Estimated by a model fitted to DFT

crystal; space group; system; theory; result
β-Si3N4; -; interstitial Sb atoms carrying total charge -1; ML-predicted HSE06; energy barrier for diffusion (excluding formation) 0.21 eV
InP; F-43m; Ge migration by the interstitial mechanism, zinc-blende, charge +4; estimated r2SCAN; kinetic barrier to long-range diffusion 1.96 eV
NiSi; Pnma; Zn migration by the vacancy mechanism, orthorhombic, on Si's site, paired with a vacancy of Si; ML-estimated r2SCAN; hopping barrier for long-range diffusion 1.72 eV
rock-salt TaC; -; Y_Ta-V_Ta pair; surrogate r2SCAN; migration energy 4.89 eV
Si; Fd-3m; arsenic hopping via vacancies, diamond-cubic, on Si's site, paired with a vacancy of Si, charge +1; ML-HSE06; energy barrier for diffusion (excluding formation) 1.25 eV
Sc2O3; Ia-3; Cl hopping via vacancies, bixbyite, on O's site, paired with a vacancy of O, charge +3; ML-predicted r2SCAN; kinetic barrier to long-range diffusion 1.64 eV
α-Al2O3; -; diffusing Cr interstitials [0]; surrogate HSE06; migration barrier 2.86 eV
TiO2; I41/amd; Pd migration by the interstitial mechanism, anatase, charge 0; ML-predicted r2SCAN; migration energy 0.94 eV
ZnTe; F-43m; S_Te + V_Te complex in the 0 charge state, zinc-blende; ML-predicted HSE06; migration barrier 2.04 eV
Ge; Fd-3m; Cd_Ge-V_Ge pair, q = +2, diamond-cubic; estimated r2SCAN; activation energy for migration 1.13 eV
rock-salt MgO; -; Nb(Mg) diffusing via V(Mg) in the -1 charge state; ML-predicted r2SCAN; activation energy for migration 3.04 eV
C; -; interstitially diffusing Zn carrying total charge 0, diamond-cubic; ML-estimated r2SCAN; migration energy 2.64 eV
cubic BN; -; Ge interstitial, q = +1; ML-estimated HSE06; migration barrier 2.15 eV
zinc-blende CdTe; -; interstitial He atoms in charge state 0; estimated HSE06; migration barrier 0.55 eV
BAs; F-43m; interstitial Mo diffusion, zinc-blende, charge +2; ML-predicted r2SCAN; migration energy 2.38 eV
SiC; No. 216; interstitial vanadium diffusion, 3C, q=+1; ML-DFT (r2SCAN); migration barrier 2.84 eV